Estimates, from a fitted model

Columns: ML-estimated Debye temperature Θ_D [K]; ML-estimated bulk modulus [gigapascals]; ML-estimated enthalpy of formation [eV/at.]; ML-estimated highest optical phonon frequency [cm^-1]
Nb5S4 377 142 -0.99 399
Mg4Co6Pd7 307 136 -0.29 283
Ni0.04Eu0.96Si4 (Cmcm) 393 78 -0.34 460
BaMg9Co2 (P6/mmm) 319 42.9 -0.05 304
Nb2NdFe10 368 139 -0.07 323
YFe3Si2 498 146 -0.52 411
Er2MgPd 181 65 -0.55 202
ZrNbAl 340 128 -0.37 344
Cs2Nd2TiS6 222 33.8 -1.96 414
Er6Tl2Cu 192 61 -0.39 156
Mg2MnO3 736 159 -2.76 479
Mn2.02V1.076In0.1808Al0.7232 469 124 -0.28 358
K2NiBi 141 19.7 -0.27 249
I17S15 118 9.5 0.05 404
SrNi4As12 326 99 -0.32 276
Ga3YPd 303 98 -0.74 246
SrGeP 301 51 -0.80 367
Lu3Pt4 223 151 -1.20 197
DyNi4Fe 353 148 -0.30 291
SrH2O2 337 31.8 -2.01 3942
La3Cu3Sb4 283 74 -0.90 192
Ba2.99Y0.01Sb2 158 29.4 -1.19 138
SrPtS3 234 53 -1.10 374
TiNb3S2 376 170 -0.91 414